ML-r2SCAN predicts that ZnVO(AsO<sub>4</sub>) (space group P-1, no. 2) (remark: without LO-TO splitting) has a highest zone-center phonon frequency of 876 cm-1. ML-r2SCAN predicts that the (0001) facet of HfRh<sub>5</sub> (space group P-62m, no. 189) has an adsorption energy of H by r2SCAN of -0.86 eV.